Surrogate-model predictions

Formula  Method  Remark  Result
Ni (001)–LaOCl (001) interface  ML-r2SCAN+rVV10  this method failed a lab check: a work of adhesion's change between two substrates  interface separation energy 0.77 J/m²
Na (110)–MoB2 (10−14) interface  ML-r2SCAN+rVV10  this method has passed no lab check, and failed one on pairs that react  interface separation energy 1.59 J/m²
Co2Al9 (101) on cubic CdSe (110)  ML-r2SCAN+rVV10  this method failed a lab check: work of separation  work of separation per unit area 1.12 J/m²
ZrIr3 (111) on Al5C3N (0001)  ML-r2SCAN+rVV10  this method failed a lab check: work of separation  work of separation per unit area 2.39 J/m²
Ni(111) on WSi2(001) (molybdenum disilicide structure)  ML-r2SCAN+rVV10  this method has passed no lab check, and failed one on pairs that react  interface separation energy 4.62 J/m²
LaMg3 (111) on LaRh2 (111)  ML-r2SCAN+rVV10  -  work of separation per unit area 2.9 J/m²
Cu (110) on SrBiO3 (10-1)  ML-r2SCAN+rVV10  this method failed a lab check: work of separation  work of separation per unit area 2.1 J/m²
R-3m B13C2(01-15) on P-3m1 Ba3MgNb2O9(01-11)  ML-r2SCAN+rVV10  this method failed a lab check: work of separation  work of separation per unit area 2.77 J/m²
AlB2 (0001) on CoSi2 (111)  ML-r2SCAN+rVV10  -  work of separation per unit area 2.31 J/m²
NbPd3 (101) on hexagonal CdSe (10-10)  ML-r2SCAN+rVV10  this method failed a lab check: work of separation  work of separation per unit area 1.99 J/m²
YPt3 (100) on MgGeAs2 (110)  ML-r2SCAN+rVV10  this method failed a lab check: work of separation  work of separation per unit area 2.79 J/m²
Hf5Ge3 (0001) on PrH2 (111)  ML-r2SCAN+rVV10  -  work of separation per unit area 1.97 J/m²
Ge (100) on Pb2O3 (10-1)  ML-r2SCAN+rVV10  -  work of separation per unit area 1.9 J/m²
MnIr (110) on TaB2 (0001)  ML-r2SCAN+rVV10  -  work of separation per unit area 5.33 J/m²
C2/m Ti8Se3(001) on Fddd Sc2Se3(001)  ML-r2SCAN+rVV10  this method failed a lab check: work of separation  work of separation per unit area 1.44 J/m²
HgIn (01-12) on LiI (100)  ML-r2SCAN+rVV10  this method failed a lab check: work of separation  work of separation per unit area 0.35 J/m²